Approximate values from a learned model.

Ba5Sr3Ca4Pt9 intermetallic (P-3m1) was studied in ML-r2SCAN meta-GGA, where its daylight transmission at 10 nm thickness equals 42.5 %.

Within ML-r2SCAN meta-GGA, Mn7Co49Si7Rh3 (Fm-3m) is found to have a daylight transmission at 10 nm thickness of 19.5 %.

NiGe12Rh (P3m1) was studied in ML-r2SCAN meta-GGA, where its daylight transmission at 10 nm thickness equals 21.6 %.

Within ML-r2SCAN meta-GGA, Sr2MgSn2 intermetallic (C2/m) is found to have a daylight transmission at 10 nm thickness of 19.2 %.

Within ML-r2SCAN meta-GGA, CPd2In (Pmmn) is found to have a daylight transmission at 10 nm thickness of 30.5 %.

SiRu (I41/amd) was studied in ML-r2SCAN meta-GGA, where its daylight transmission at 10 nm thickness equals 26.0 %.

Within ML-r2SCAN meta-GGA, VRh8 intermetallic (I4/mmm) is found to have a daylight transmission at 10 nm thickness of 8.08 %.

Within ML-r2SCAN meta-GGA, RhAu6Pd (Immm) is found to have a daylight transmission at 10 nm thickness of 24.9 %.

Mn4V21Ga31Ru24 intermetallic (Cmmm) was studied in ML-r2SCAN meta-GGA, where its daylight transmission at 10 nm thickness equals 16.5 %.

CaPt2Mg2 intermetallic (P2_1/m) was studied in ML-r2SCAN meta-GGA, where its daylight transmission at 10 nm thickness equals 32.1 %.

Within ML-r2SCAN meta-GGA, Ba6InAl intermetallic (I4/mmm) is found to have a daylight transmission at 10 nm thickness of 48.8 %.

Pt4AuAl10 (R-3m) was studied in ML-r2SCAN meta-GGA, where its daylight transmission at 10 nm thickness equals 59.1 %.

Rh4AgZnAs2 (Fm-3m) was studied in ML-r2SCAN meta-GGA, where its daylight transmission at 10 nm thickness equals 25.9 %.

dysprosium magnesium boride (DyMg3B2) (P6/mmm) was studied in ML-r2SCAN meta-GGA, where its daylight transmission at 10 nm thickness equals 32.5 %.

Within ML-r2SCAN meta-GGA, titanium rhodium silicide (TiRhSi2) (Pnma) is found to have a daylight transmission at 10 nm thickness of 21.8 %.

La3Pd4 intermetallic (Cmcm) was studied in ML-r2SCAN meta-GGA, where its daylight transmission at 10 nm thickness equals 30.2 %.

As6Co (R-3m) was studied in ML-r2SCAN meta-GGA, where its daylight transmission at 10 nm thickness equals 15.3 %.

Within ML-r2SCAN meta-GGA, scandium hafnium selenide (Sc5HfSe8) (Immm) is found to have a daylight transmission at 10 nm thickness of 71.3 %.

Within ML-r2SCAN meta-GGA, ScHf2Pt3 (I4/mmm) is found to have a daylight transmission at 10 nm thickness of 47.3 %.

CaTi7MnNi5Au7 (Imma) was studied in ML-r2SCAN meta-GGA, where its daylight transmission at 10 nm thickness equals 21.0 %.

Y2Al2FeCoIrRh (F-43m) was studied in ML-r2SCAN meta-GGA, where its daylight transmission at 10 nm thickness equals 27.3 %.

YAu2 intermetallic (I4/mmm) was studied in ML-r2SCAN meta-GGA, where its daylight transmission at 10 nm thickness equals 24.5 %.

Within ML-r2SCAN+rVV10, Sr3AcLa2Zn3Ga3 (I4mm) is found to have a daylight transmission at 10 nm thickness of 24.9 %.

Within ML-r2SCAN meta-GGA, scandium ruthenium cobalt germanide (ScRuCoGe2) (I-4m2) is found to have a daylight transmission at 10 nm thickness of 30.0 %.

Zr2ZnRhCu2In2 (P-4m2) was studied in ML-r2SCAN meta-GGA, where its daylight transmission at 10 nm thickness equals 30.0 %.

Within ML-r2SCAN meta-GGA, Ba2Cu4AuAl3 intermetallic (P-4m2) is found to have a daylight transmission at 10 nm thickness of 34.9 %.

Within ML-r2SCAN meta-GGA, EuPd2Ge2 (I4/mmm) is found to have a daylight transmission at 10 nm thickness of 46.2 %.

Mg3Ag7In2 intermetallic (Cccm) was studied in ML-r2SCAN meta-GGA, where its daylight transmission at 10 nm thickness equals 24.1 %.

Within ML-r2SCAN meta-GGA, YbAu2 intermetallic (Fd-3m) is found to have a daylight transmission at 10 nm thickness of 32.8 %.

Sr2MgAu2 intermetallic (P4/mbm) was studied in ML-r2SCAN meta-GGA, where its daylight transmission at 10 nm thickness equals 44.3 %.

Sc2PdPt2 intermetallic (P4/mbm) was studied in ML-r2SCAN meta-GGA, where its daylight transmission at 10 nm thickness equals 29.5 %.

Within ML-r2SCAN meta-GGA, indium nickel aluminum silicide (In3NiAl3Si2) (P-62m) is found to have a daylight transmission at 10 nm thickness of 9.5 %.